ML estimates for known or invented materials (not first-principles results).

[ML-r²SCAN+rVV10 with HSE06 band edges] Nb(100) contact to BiOCl monolayer (remark: this method failed a lab check): E_c − E_F at the interface = -0.59 eV
[ML-r²SCAN+rVV10] hexagonal La(0001) on a Pt5Se4(001) substrate (remark: this method failed a lab check): separation work = 2.90 J/m²
[ML-r2SCAN meta-GGA] ZnCa2S3 (space group Cc), (010) facet: ionization energy = 5.33 eV
[ML-r²SCAN+rVV10] melt-quenched amorphous Ta0.93P0.07 (2.781 g/cm3) (remark: a learned potential made the glass): modulus of elasticity = 207 GPa
[ML-DFT (PBEsol)] Co3Fe12YSi8B6 (space group P-4m2), (112) facet: surface energy σ = 2.60 J/m²
[ML-r²SCAN+rVV10] glassy Sn0.54In0.24Al0.22O1.77 (remark: a learned potential made the glass): modulus of elasticity = 131 GPa
[ML-r2SCAN meta-GGA] Y13Ta3V2Si12Ru15 (space group C2), (30-1) facet: work function = 3.56 eV
[an ML model of a dielectric-dependent hybrid with spin–orbit coupling] interface of BiAlxSc1−xO3 (x = 0.5) with CaSnO3 grown on LaGaO3(001) (remark: this method failed a lab check): ΔE_c (CaSnO3 relative to BiAl0.5Sc0.5O3) = 0.33 eV
[ML-r2SCAN meta-GGA] ScBiO4 (space group P2/c): formation energy = -2.15 eV/atom
[ML-r2SCAN meta-GGA] Ga6Rh7La4 (space group I4/mmm): predicted E_g = 0.00 eV
[ML-r2SCAN meta-GGA] crystalline IrW on amorphous Al2O3 (remark: a learned potential made the glass): rigid work of separation = 2.46 J/m²
[ML-r2SCAN meta-GGA] Hf2ThS6 (space group P-31m): average lattice thermal conductivity κ_L at room temperature without isotope scattering (Boltzmann transport equation, r2SCAN) = 4.8 W/(m·K)
[ML-HSE06, on the structure from r²SCAN+rVV10] BiNbO8Se2 (space group Aem2): high-frequency dielectric constant (HSE06) = 4.46
[ML-r²SCAN+rVV10] VS2 contact to ZrS2 monolayer: unrelaxed W_sep = 0.25 J/m²
[ML-HSE06 with spin–orbit coupling] In0.625Al0.25Ga0.125As/CdS0.75Se0.25 on InP(001) (remark: this method failed a lab check): ΔE_c (CdS0.75Se0.25 relative to In0.625Al0.25Ga0.125As) = -0.19 eV
[ML-HSE06, on the structure from r²SCAN+U] PtCdY2O6 (space group P2_1/c): electronic part of the relative permittivity (ε_el) = 4.86
[ML-r2SCAN meta-GGA] SnP7 (space group P21/c): static dielectric constant = 17.9
[ML-HSE06 hybrid DFT] Fe2OCl2 (space group Fddd), (001) facet, from the bulk band edges: ionization energy = 6.20 eV
[ML-RPBE] InCuPt2 (space group P4/mmm), (115) facet: ΔE_H (RPBE) = -0.44 eV
[ML-HSE06 hybrid DFT] CdMg4Se5 (space group Cmc2_1): electronic part of the relative permittivity (ε_el) = 4.52
[ML-r²SCAN with HSE06's shift] amorphous Nb15S58Se27 (remark: a learned potential made the glass; this method failed a lab check): predicted optical band gap (Tauc) = 1.56 eV
[ML-r²SCAN+rVV10] amorphous Si7Ge4Se89 (remark: a learned potential made the glass): formation energy per atom (E_form) = -0.04 eV/atom
[ML-r²SCAN+rVV10] In(101) contact to GeSe monolayer: unrelaxed W_sep = 0.54 J/m²
[ML-r²SCAN+rVV10] glassy silicon zirconium oxynitride (Zr/(Si+Zr) = 0.06, N/(N+O) = 0.92) (remark: a learned potential made the glass): formation energy per atom (E_form) = -1.25 eV/atom